# Estimates from a network trained on simulations for real and hypothetical materials

ML-DD-RSH-CAM run on CuSrTeF in P4/nmm, substitutional Li impurity at the Sr site (LiSr) (remark: further charges may be stable) finished: transition level above valence band (0/-1) = 0.07 eV
ML-r2SCAN with HSE06 band edges run on MgAs2S6 in C2/c, substitutional Fe impurity at the Mg site (FeMg) (remark: further charges may be stable) finished: transition level above valence band (0/-1) = 2.22 eV